Properties predicted by machine learning

ML-r2SCAN run on B₃Bi₅O₁₂ (Pnma) finished: optical dielectric constant = 4.8
ML-r2SCAN+rVV10 with HSE06 band edges run on hexagonal Ti₂AlC(0001)/rhombohedral LaAlO₃(0001) (remark: this method failed a lab check) finished: n-type Schottky barrier = 1.0 eV
ML-r2SCAN run on Ca₂O₁₂Pb₃Tc₂ (C2/c) finished: hole effective mass = 3 m_e
ML-r2SCAN run on Rh₂Si/6H-SiC(0001) Schottky contact finished: interfacial energy σ = 1.4 J/m²